Compound  Space group  System  Functional  Diffusion energy barrier [eV]
Mg2ZnUO6 (magnesium zinc uranium oxide)  Fm-3m, #225  Zn diffusing interstitially, ion charge: 2, path: the easiest  ML-HSE06 on a learned potential's paths  0.49